Surrogate-model predictions

ML-estimated HSE06 gives fluorine on the arsenic site paired with a tungsten atom occupying a gallium site in ZB GaAs a binding energy for F_As(0) + W_Ga(-1) → F_As–W_Ga(-1) of 1.55 eV.